Every entry in this file is a machine-learned estimate of what the listed functional would return, not a calculated or measured result. Some random noise has been added.

Entry for a complex of H at an interstitial site and Mn at an interstitial site in ZnO: estimated HSE06 pairing energy (positive if bound) for neutral defects = 1.21 eV.
With estimated HSE06, the neutral-interstitial binding energy for the Ni interstitial attached to a vacant site bordered by three N in substitutional positions in diamond cubic silicon is 2.28 eV.
For C_O-Mn_Sn in cassiterite (tin dioxide), the binding energy (positive if they attract) (between neutral defects) at the estimated HSE06 level of theory is 2.3 eV.
As for Mo2C(101) (ζ-Fe2N structure) coated with Co(0001), with Al impurities at 2.4e14 cm⁻² at the boundary (remark: not checked against measurements), the relaxed adhesion energy (work per area to split the interface, minimized over which surface keeps the impurity) with estimated r2SCAN comes out at 4.1 J/m2.
Estimated HSE06 predicts the E_bind (> 0 is attractive) for neutral pair from neutral constituents for the V(Ti)-Nb(Ti) associate in rutile TiO2 (P4_2/mnm, no. 136) to be 3.30 eV.
The table lists the estimated HSE06 interstitial detachment energy (cost of moving the added interstitial far from the cluster, all species neutral) for diamond cubic Si (Fd-3m) containing Zn at an interstitial site attached to a vacancy decorated with three P on adjacent substitutional sites as 5.0 eV.
What does estimated HSE06 give for the neutral-interstitial binding energy of one Nb atom in an interstitial position bound to a cluster of two Sb substituted next to a vacancy in Si (silicon)? 2.3 eV.
Here the bulk-to-interface segregation energy for the Co interstitial at the boundary between Si(110) and a film of PtSn (remark: an idealized interface) is given by estimated r2SCAN as about -2.28 eV.
